These calculated values have been blurred a little, so none is exact.

Approximate HSE06 + SOC | P for Si in plane 2 (site 3, with 1 Ti, 2 Ge and 2 Si as neighbours) at a contact of amorphous Ti0.62(Si,Ge)0.38 on Si0.5Ge0.5, sample 2 | segregation energy ΔE$_{seg}$ vs. bulk | -0.8 eV
Note that the approximate r2SCAN (VASP, relaxed) segregation energy ΔE$_{seg}$ vs. bulk for B for Ge in the film (site 4, with 4 Ti and 3 Si as neighbours) at a contact of amorphous Ti0.33(Si,Ge)0.67 on Si0.5Ge0.5, sample 2 is -0.59 eV.
Checked the approximate HSE06 + SOC segregation energy ΔE$_{seg}$ vs. bulk for substitutional Sn on Si site 1 (1 Ti, 2 Ge and 2 Si neighbors) in plane 1 of the amorphous Ti$_{0.50}$(Si,Ge)0.50/Si$_{0.5}$Ge$_{0.5}$ interface (sample 9) and got 0.2 eV.
Checked the approximate r2SCAN (VASP, relaxed) segregation energy ΔE$_{seg}$ vs. bulk for the phosphorus dopant replacing silicon at site 1 of atomic plane 4 (coordinated by 4 Si) at the interface between silicon and amorphous Zr$_{0.50}$Si$_{0.50}$, sample 3 and got about -0.1 eV.
With exchange and correlation described by approximate r2SCAN (Ansatz, on VASP's structure, k points: 4), the segregation energy ΔE$_{seg}$ vs. bulk for S for Si in plane 2 (site 3, with 3 Ti and 3 Si as neighbours) at a contact of amorphous Ti0.50Si0.50 on Si, sample 11 is -2.16 eV.
Next is Se for Si in the film (site 1, with 2 Ti and 4 Si as neighbours) at a contact of amorphous Ti0.50Si0.50 on Si, wide sample 4, where approximate HSE06 + SOC puts the segregation energy ΔE$_{seg}$ vs. bulk at about -3.20 eV.
This section concerns Se_i in the a-Ti$_{0.50}$(Si,Ge)0.50 layer of a contact to Si$_{0.5}$Ge$_{0.5}$ (site 3, coordination 3 Ti + 2 Ge + 2 Si, sample 17), whose segregation energy ΔE$_{seg}$ vs. bulk in approximate HSE06 + SOC is about -2.8 eV.
Going by approximate r2SCAN (VASP, unrelaxed, k points: 2), the segregation energy ΔE$_{seg}$ vs. bulk for the arsenic dopant replacing silicon at site 1 of atomic plane 4 (coordinated by 4 Si) at the interface between silicon and amorphous Ti$_{0.50}$Si$_{0.50}$, sample 14 should be about -0.01 eV.
